ordered Mg0.25Cd0.25Zn0.5Se in I4/mmm by ML-DFT (r2SCAN) => ε_∞ 8.4
YSc3O6 in Ia-3 by ML-HSE06, on the structure from r²SCAN => ε_∞ 3.86
ordered Ca3BiAs0.5P0.5 in P2_1/c by ML-hybrid DFT (HSE06) => ε_∞ 8.4
Cd4NiO5 in I-4 by ML-DFT (r2SCAN) => ε_∞ 6.82
YTeO6N in Cmce by ML-r²SCAN and r²SCAN+rVV10 => ε_∞ 3.32
GaScTe3 in R3m by ML-DFT (r2SCAN) => high-frequency dielectric constant ε_∞ (r2SCAN) 10.2
Al2Sr2O2Se3 in C2/m by ML-hybrid DFT (HSE06) => ε_∞ 4.25
ordered Sr2AuAs0.5P0.5 in I-4 by ML-hybrid DFT (HSE06) => ε_∞ 10.9
SnAu5PtRb6Sb3 in Pm by ML-HSE06, on the structure from r²SCAN+rVV10 => HSE06 electronic dielectric constant 7.87
RhInF6 in R-3 by ML-hybrid DFT (HSE06) => ε_∞ 2.65
PuUY2O8 in Fdd2 by ML-hybrid DFT (HSE06) => ε_∞ 4.71
BiAgO2 in Pc by ML-DFT (r2SCAN) => high-frequency dielectric constant ε_∞ (r2SCAN) 5.98